Estimates for ideal, clean interfaces

1. Ir (111) on a KMgF3 (110) substrate: surrogate r2SCAN+rVV10 (remark: this method failed a lab check: a work of adhesion's change between two substrates) work of separation 0.53 J/m²
2. I4/mmm Pt2Si(112) on I4/mmm Ba2ZrO4(001): surrogate r2SCAN+rVV10 (remark: this method failed a lab check: work of separation) work of separation 1.29 J/m²
3. Tl(0001) on KCl(110) (rock salt structure): surrogate r2SCAN+rVV10 (remark: this method failed a lab check: a work of adhesion's change between two substrates) work of separation 0.33 J/m²
4. orthorhombic HfTe5 (010)/cubic MgPd (111) interface: surrogate r2SCAN+rVV10 work of separation 1.14 J/m²
5. tetragonal Sr2Nb5O9 (001)/tetragonal BaWO4 (001) interface: surrogate r2SCAN+rVV10 (remark: this method failed a lab check: work of separation) work of separation 1.31 J/m²
6. orthorhombic BiInO3 (110)/cubic antiperovskite K3OI (100) interface: surrogate r2SCAN+rVV10 work of separation 1.32 J/m²
7. C2/m NbTe2(10-1) on Pm-3m MgAg(100): surrogate r2SCAN+rVV10 work of separation 0.86 J/m²
8. MAX-phase Zr2InN (0001)/tetragonal Y2BiO2 (101) interface: surrogate r2SCAN+rVV10 work of separation 2.41 J/m²
9. tetragonal K2HgO2 (001)/B1 NaH (100) interface: surrogate r2SCAN+rVV10 work of separation 0.23 J/m²
10. P4/mmm PdHg(110) on P63mc Ru7B3(0001): surrogate r2SCAN+rVV10 work of separation 2.9 J/m²
11. F-43m InP(111)B on F-43m ZnTe(111)B: surrogate r2SCAN+rVV10 work of separation 0.72 J/m²
12. orthorhombic SrSn (001)/cubic YPt3 (111) interface: surrogate r2SCAN+rVV10 work of separation 2 J/m²
13. fcc Cu (111)/tetragonal Zr2Ni (211) interface: surrogate r2SCAN+rVV10 work of separation 3.46 J/m²
14. 1:2 ordered perovskite Ba3MgNb2O9 (10-12)/tetragonal GeO2 (110) interface: surrogate r2SCAN+rVV10 work of separation 1.78 J/m²
15. tetragonal CuGaSe2 (101)/orthorhombic FeSe2 (101) interface: surrogate r2SCAN+rVV10 work of separation 0.46 J/m²
16. Cmcm YGe(001) on Pm-3n Nb3Sn(100): surrogate r2SCAN+rVV10 work of separation 2.85 J/m²
17. H-phase Ti2AlN (0001)/orthorhombic CuSbS2 (001) interface: surrogate r2SCAN+rVV10 (remark: this method failed a lab check: work of separation) work of separation 3.61 J/m²
18. cubic LaB6 (111)/β-Co (111) interface: surrogate r2SCAN+rVV10 work of separation 2.89 J/m²
19. hexagonal YGa2 (10-11)/trigonal ZrTe2 (0001) interface: surrogate r2SCAN+rVV10 work of separation 0.74 J/m²
20. TiSi2 (001) [Cmcm]/body-centered cubic Mo (100) interface: surrogate r2SCAN+rVV10 work of separation 4.45 J/m²
21. body-centered cubic W (110)/tetragonal Ag2BaGeS4 (110) interface: surrogate r2SCAN+rVV10 (remark: this method failed a lab check: work of separation) work of separation 1.92 J/m²
22. Pm-3m SmRh(111) on R-3m PtCoO2(0001): surrogate r2SCAN+rVV10 work of separation 5.09 J/m²
23. cubic LuMg (100)/cubic VN (100) interface: surrogate r2SCAN+rVV10 work of separation 2.58 J/m²
24. rhombohedral Ca2PI (10-14)/cubic Mg2Si (110) interface: surrogate r2SCAN+rVV10 work of separation 0.9 J/m²
25. R-3m Bi(01-12) on P63/mmc Co(10-10): surrogate r2SCAN+rVV10 work of separation 2.39 J/m²
26. A-Nd2O3 (0001)/cubic C (111) interface: surrogate r2SCAN+rVV10 work of separation 1.93 J/m²
27. hexagonal Ti2InN (10-10)/zircon GdVO4 (100) interface: surrogate r2SCAN+rVV10 (remark: this method failed a lab check: work of separation) work of separation 0.99 J/m²
28. rhombohedral MgB9N (0001)/SnSe (100) [Pnma] interface: surrogate r2SCAN+rVV10 work of separation 0.87 J/m²
29. hexagonal ZrB2 (0001)/hexagonal LaCu2 (10-11) interface: surrogate r2SCAN+rVV10 work of separation 4.07 J/m²
30. Cu3Au(111) on SrO-ended SrTiO3(001) (cubic perovskite structure): surrogate r2SCAN+rVV10 (remark: this method failed a lab check: a work of adhesion's change between two substrates) work of separation 0.82 J/m²
31. Cu3Au-type NbIr3 (100)/tetragonal SnO (001) interface: surrogate r2SCAN+rVV10 (remark: this method failed a lab check: work of separation) work of separation 2.45 J/m²
32. cubic MgAl2O4 (110)/cubic NaCl (100) interface: surrogate r2SCAN+rVV10 work of separation 0.65 J/m²